Approximate values: calculated results with some random noise added.

Note on the Sc-for-Al or Sc-for-Ga substitution at the heterointerface of AlAs on (001)-oriented GaAs (1.56×10¹⁴ per cm²): impurity energy on the Al sublattice in the first atomic plane of AlAs, referenced to the principal interfacial site with approximate DFT (r2SCAN) is 0.0 eV.
The approximate DFT (r2SCAN) prediction for the interstitial energy in the InAs interior with respect to the main interface site of H as an interstitial at the interface of InAs on GaSb(001) (1.33×10¹⁴ per cm²) is about 0.06 eV.
For Mn replacing Al, Ga or In at the interface of In0.5Al0.5P grown on (001) In0.5Ga0.5P (1.55×10¹⁴ per cm²), the approximate DFT (r2SCAN) substitutional impurity energy on the indium site in the bulk region of In0.5Al0.5P, referenced to the principal interface site is about 0.25 eV.
The approximate DFT (r2SCAN) value of the energy at the Ga site in the second atomic layer of In0.5Ga0.5P relative to the main interface site for Zn replacing Al, Ga or In at the interface of In0.5Al0.5P grown on (001) In0.5Ga0.5P (1.55×10¹⁴ per cm²) is 0.0 eV.
With exchange and correlation described by approximate hybrid DFT (HSE06), the substitutional impurity energy on the arsenic site in the bulk region of Al0.5Ga0.5As, referenced to the principal interface site for C replacing As at the interface between Al0.5Ga0.5As and the GaAs(001) substrate (1.56×10¹⁴ per cm²) is about 0.01 eV.
Question: For substitutional Ga on Ge or Si sites at the Ge/Si(111) interface (1.95×10¹⁴ per cm²), what is the energy change on moving the impurity from the main interface site to a substitutional site in the first germanium atomic layer in approximate DFT (r2SCAN)? Answer: about 0.06 eV.
Within the approximate DFT (r2SCAN) approximation, the substitutional impurity energy on the silicon site in the bulk region of Si0.5Ge0.5, referenced to the principal interface site for P substituting for Ge or Si at the Si0.5Ge0.5/Si(001) heterointerface (1.69×10¹⁴ per cm²) (remark: the alloy is an ordered stand-in) takes the value 0.16 eV.
Approximate DFT (r2SCAN) predicts the energy at the N site in the second atomic layer of GaN relative to the main interface site for As replacing N at the interface between AlN and the GaN(0001) substrate (2.85×10¹⁴ per cm²) to be 0.01 eV.
Question: For Sn substituting for Ge or Si at the Si0.5Ge0.5/Si(110) heterointerface (1.19×10¹⁴ per cm²) (remark: the alloy is an ordered stand-in), what is the energy for Si-site substitution in the third atomic layer of Si with respect to the main interfacial site in approximate DFT (r2SCAN)? Answer: 0.0 eV.
The energy of the impurity replacing Ge in the third atomic layer of Si0.75Ge0.25 with respect to the main interface site for Sb_Ge or Sb_Si at the interface between Si and the Si0.75Ge0.25(001) substrate (1.66×10¹⁴ per cm²) (remark: the alloy is an ordered stand-in), according to approximate DFT (r2SCAN), is -0.03 eV.
System: Sb substituting for Ge or Si at the Si0.75Ge0.25/Si(001) heterointerface (1.69×10¹⁴ per cm²) (remark: the alloy is an ordered stand-in); functional: approximate DFT (r2SCAN); energy for Si-site substitution in the third atomic layer of Si with respect to the main interfacial site: about 0.07 eV.
The approximate hybrid DFT (HSE06) value of the impurity energy on the In sublattice in the first atomic plane of In0.5Ga0.5P, referenced to the principal interfacial site for the Al-for-Ga or Al-for-In substitution at the heterointerface of In0.5Ga0.5P on (001)-oriented GaAs (1.56×10¹⁴ per cm²) is about 0.01 eV.
